compound  space group  method  remark  result
AlP/Zn0.1875Mg0.8125Se, strained to GaAs (001)  -  ML-HSE06 + spin-orbit coupling  this method failed a lab check  electron barrier from the first layer into the second 0.5 eV
BaPd4Pt  Cmmm  ML-r²SCAN  -  plasma frequency 4.0 eV